Estimated by a model fitted to DFT

compound; space group; system; theory; remark; result
β-Ga2O3; -; Si on Ga's site next to interstitial C; estimated HSE06; shallow levels aren't counted; energy of the +2/+1 transition above the valence band top 2.88 eV
GaN; -; W substitutional on Ga adjacent to a vanadium interstitial; estimated HSE; shallow levels aren't counted; (+/0) CTL above the VBM 2.65 eV
monoclinic HfO2; -; P_Hf substitution next to a V_O vacancy; ML-HSE06; shallow levels aren't counted; ε(-1/-2) above the valence band maximum 4.79 eV
bulk 2H-WS2; -; Zr_W substitutional defect paired with C substituting for S at nearest-neighbour distance; ML-predicted HSE06; shallow levels aren't counted; ε(-1/-2) referenced to the valence band edge 0.82 eV
4H-SiC; -; complex of a single Al atom replacing Si and an interstitial Cl atom at nearest-neighbour separation; ML-HSE06; shallow levels aren't counted; transition level above valence band (0/-2) 2.89 eV
α-quartz SiO2; -; vacancy on the O sublattice next to Zn at a site normally held by Si; ML-predicted HSE06; shallow levels aren't counted; ε(+1/0) above the valence band maximum 1.65 eV
2H-MoS2; P63/mmc; C on Mo's site next to Ga on Mo's site; ML-estimated HSE06; shallow levels aren't counted; location of ε(0/-1) above the valence band edge 0.24 eV
alpha-Al2O3; R-3c; 1NN complex of a single Si atom replacing O with the Ca-on-Al substitution; surrogate HSE06; shallow levels aren't counted; thermodynamic charge transition level (-2/-3) from the valence band 5.54 eV
wurtzite AlN; -; Sc-on-Al substitution in the first coordination shell of an interstitial O atom; surrogate HSE06; shallow levels aren't counted; E(+1/0) − E_VBM 0.39 eV
wurtzite ZnO; -; interstitial Cl next to interstitial Zn; ML-predicted HSE06; shallow levels aren't counted; +3/+1 ionization level above the VBM 2.2 eV
diamond; -; complex of a P_C substitution and an O_i interstitial; surrogate HSE06; shallow levels aren't counted; transition level above valence band (+1/-1) 2.57 eV
zinc-blende CdTe; F-43m; substitutional iodine on the tellurium sublattice paired with interstitial sodium; surrogate HSE06; shallow levels aren't counted; location of ε(+2/0) above the valence band edge 1.42 eV
A-type La2O3; -; C_La-C_O pair; estimated HSE06; shallow levels aren't counted; +7/+5 ionization level above the VBM 1.9 eV
c-Si; -; Bi on Si's site next to interstitial Cu; estimated HSE06; shallow levels aren't counted; +2/+1 level, VBM-referenced 0.62 eV
HfZrO4; Pc; complex of a P_Hf substitution and a V_Zr vacancy, an ordered alloy; ML-HSE06; shallow levels aren't counted; transition level above valence band (+1/0) 1.34 eV
tetragonal SrTiO3; -; Fe on the Ti sublattice immediately neighbouring In substituting for Sr; surrogate HSE06; shallow levels aren't counted; transition level above valence band (+1/0) 0.85 eV